Q: What does ML-r²SCAN+rVV10 give for the (100) surface of sodium hexabromorhenate (Na2ReBr6) in C2/m, no. 12?
A: The ionisation energy is 6.51 eV.

Task: estimate the ML-r²SCAN+rVV10 result for the (001) surface of ordered Cs1.5K0.5CdPb in Pm, no. 6.
Answer: ionisation energy 1.81 eV

Q: What does ML-r2SCAN meta-GGA give for the (001) surface of SiC3 in P42/nmc, no. 137?
A: The ionisation energy is 5.42 eV.

Q: What does ML-r2SCAN meta-GGA give for the (011) surface of K4ZrO4 in P21/c, no. 14?
A: The ionisation energy is 3.30 eV.

Q: What does ML-r2SCAN meta-GGA give for the (10-10) surface of Sc4AlRh3O12 in R3, no. 146?
A: The ionisation energy is 4.76 eV.

Q: What does ML-r²SCAN+rVV10 give for the (001) surface of Na2MgGeTe4 in C2?
A: The ionisation energy is 4.60 eV.

Task: estimate the ML-r2SCAN meta-GGA result for the (01-12) surface of K2Hf(BiO3)2 in R-3m, no. 166.
Answer: ionisation energy 4.42 eV

Q: What does ML-r²SCAN+rVV10 give for the (110) surface of Li2PbSnS4 in I-42m?
A: The ionisation energy is 5.84 eV.